Calculated results with some random noise added

Compound, Symmetry, System, Method, Result
c-Si, -, nearest-neighbor pair of Te at a Si site and a Sn atom occupying a Si site, approximate HSE06, binding energy (positive if they attract) (Fermi level at mid-gap) 0.25 eV
beta-Ga2O3, C2/m, complex of an In atom occupying a Ga site and a missing O atom, approximate HSE06, position of the +2/0 level above the VBM 2.48 eV
hexagonal La2O3, -, H_int in charge state -1, approximate r2SCAN, migration barrier (within the (0 0 1) plane) 1.26 eV
low quartz (SiO2), -, 1NN complex of the P-on-Si substitution with substitutional S on the O site, approximate HSE06, "energy lowering upon pairing, P_Si(-1) + S_O(0) → P_Si–S_O(-1) 1.09 eV"